Surrogate-model predictions for materials that may not exist:

## tetragonal BaS3(100)/monoclinic As2Se3(010)
ML-r2SCAN+rVV10 with HSE06 band edges results
Ev(film) - Ev(substrate): -0.2 eV

## PdBaTe (I41md), F on the Te site (F_{Te}), optimal growth conditions for forming the defect
ML-r2SCAN+rVV10 with HSE06 band edges results
remark: further charges may be stable
defect formation energy at mid-gap: 2.5 eV

## Fm-3m CaTe(100) on P63/mmc WSe2(0001)
ML-r2SCAN+rVV10 with HSE06 band edges results
Ev(film) - Ev(substrate): 0.4 eV

## IrBa3O6 (I4/m)
ML-GGA-PBEsol results
static εr: 24

## Mn2Ag3Al(20-21) surface (P6/mmm)
ML-r2SCAN+rVV10 results
γ_surf: 1.4 J m⁻²

## Y4BSeS2(110) surface (Fdd2)
ML-r²SCAN results
work function Φ: 2.7 eV

## Ir2Cu2Zn3 (Ibam)
ML-r²SCAN results
E_form: -0.1 eV/atom

## Ta3NaN5 (Cmcm)
ML-r²SCAN results
E_form: -1.2 eV/atom

## As5Se8 (F-43m)
ML-r2SCAN+D4 results
compression modulus: 35 GPa

## VMg2O4 (Imma)
ML-r²SCAN results
hole mass: 7 m_0

## In0.125Al0.875P0.25Sb0.75/In0.0625Al0.9375P on GaP(001)
ML-HSE06 with spin–orbit coupling results
remark: this method failed a lab check
Ec(second layer) - Ec(first layer): 0.2 eV

## SAuV3 (I4mm), neutral S vacancy (Vac_{S}), μ_S at the S-rich limit
ML-r²SCAN results
formation energy: 3.6 eV